# Predictions of a model fitted to DFT

At the ML-r2SCAN level, the tetragonal PdPt5Rh4 (112) surface [P4/mmm] shows an electron work function of 5.3 eV. At the ML-r²SCAN+rVV10 level, AgMg(110) on Al2O3(11−20) (corundum structure) (remark: this method failed a lab check) shows a work of separation of 1.3 J m-2.